Estimated by a model fitted to DFT

GeO2, N interstitial in charge state +3, rutile; estimated r2SCAN; diffusion barrier 1.16 eV
Ge (space group Fd-3m), Sb_Ge–V_Ge pair carrying total charge -1, diamond-cubic; surrogate r2SCAN; migration barrier 0.97 eV
BN (space group P63/mmc), +2 state of interstitial Ru, hexagonal; ML-predicted r2SCAN; migration barrier 0.64 eV
rock-salt MgO, diffusing Co interstitials in the +3 charge state; ML-predicted r2SCAN; rate-limiting migration barrier 1.26 eV
HfSiO4 (space group I41/amd), migration of interstitial tantalum, zircon-type, charge +1; ML-estimated HSE06; migration barrier 0.73 eV
HfO2 (space group Pca21), vacancy-mediated As_O (V_O partner) in the +1 charge state, polar orthorhombic; ML-estimated r2SCAN; migration enthalpy 2.04 eV
TiO2, Ge interstitial with charge 0, rutile; ML-predicted HSE06; migration barrier 0.88 eV
ZrO2 (space group P21/c), Na migration by the interstitial mechanism, monoclinic, charge +1; estimated HSE06; migration barrier 2.31 eV
zinc-blende AlAs, Ge(i) carrying total charge +2; ML-predicted r2SCAN; migration barrier 1.47 eV
GaSb, +1 state of interstitially diffusing N, zinc-blende; ML-r2SCAN; migration energy 0.8 eV
TaC (space group Fm-3m), substitutional Pd on the C sublattice diffusing with a C vacancy, rock-salt; ML-predicted r2SCAN; activation energy for migration 3.9 eV
Si3N4 (space group P63/m), Re migration by the interstitial mechanism, β-phase, charge +2; surrogate r2SCAN; rate-limiting migration barrier 1.04 eV
α-quartz SiO2, diffusing Fe interstitials [+3]; ML-HSE06; energy barrier for diffusion (excluding formation) 0.23 eV
rutile SnO2, C interstitial [-2]; ML-estimated r2SCAN; energy barrier for diffusion (excluding formation) 1.58 eV
YOF, substitutional Lu on the Y sublattice diffusing with a Y vacancy, q = -3, rhombohedral; ML-r2SCAN; kinetic barrier to long-range diffusion 3.13 eV
4H-SiC, substitutional N on the Si sublattice diffusing with a Si vacancy, q = +3; ML-estimated r2SCAN; long-range migration barrier 6.28 eV
SnO (space group P4/nmm), Mn_i with charge +3, tetragonal; ML-HSE06; diffusion barrier 0.72 eV
TiC (space group Fm-3m), vacancy-mediated Ru diffusion, rock-salt, on Ti's site, paired with a vacancy of Ti; estimated r2SCAN; energy barrier for diffusion (excluding formation) 5.08 eV
ZnTe, Nb_Zn-V_Zn pair carrying total charge 0, zinc-blende; ML-r2SCAN; migration energy 1.52 eV
ZnO (space group P63mc), interstitial germanium diffusion, wurtzite, charge 0; surrogate r2SCAN; migration energy 0.85 eV
Si, 0 state of interstitial Al, diamond-cubic; ML-predicted r2SCAN; hopping barrier for long-range diffusion 1.34 eV
Sc2O3 (space group Ia-3), diffusing Ge interstitials with charge 0, bixbyite; ML-estimated r2SCAN; hopping barrier for long-range diffusion 1.06 eV
Ag, Nb_Ag–V_Ag complex, fcc; ML-estimated r2SCAN; migration energy 0.61 eV
bixbyite In2O3, Ta interstitial with charge +2; ML-predicted r2SCAN; migration barrier 1.86 eV
hexagonal La2O3, diffusing Br interstitials in charge state +3; ML-predicted r2SCAN; energy barrier for diffusion (excluding formation) 1.62 eV
GaN, Zr(i)^+3, wurtzite; ML-estimated r2SCAN; rate-limiting migration barrier 1.66 eV
CoSi2 (space group Fm-3m), carbon migration by the vacancy mechanism, fluorite-type, on Si's site, paired with a vacancy of Si; estimated r2SCAN; migration energy 1.84 eV
α-Al2O3, S substituting O and migrating via a O vacancy with charge -2; surrogate HSE06; migration enthalpy 5.39 eV
Cu2O (space group Pn-3m), interstitial bismuth diffusion, cuprite, charge +1; ML-HSE06; rate-limiting migration barrier 0.56 eV
LaAlO3, Sb_i carrying total charge +5, rhombohedral; estimated r2SCAN; rate-limiting migration barrier 2.87 eV
wurtzite AlN, Mn interstitial in charge state +1; surrogate r2SCAN; migration barrier 2.61 eV
orthorhombic YF3, Sn atom at an interstitial site [+2]; ML-HSE06; migration enthalpy 1.34 eV